Estimates, from a fitted model

For each compound: ML-estimated static dielectric constant; ML-estimated coefficient of thermal conductivity [W/(m K)]
Ba₂Mg₀.₉₅Cd₀.₀₅MoO₆: 20.7 3.85
Na₄I₁.₉N₀.₁O: 9.1 1.03
Sr₅Ta₂.₄₂Nb₁.₅₈O₁₅: 34.0 1.47
RbVZnO₄: 7.4 1.77
BPb6IO7: 21.6 0.80
Zn₀.₉Cd₀.₁S: 8.4 6.6
Ca₂O₃: 10.0 6.2
RbSi₃ClO₁₀: 4.43 2.07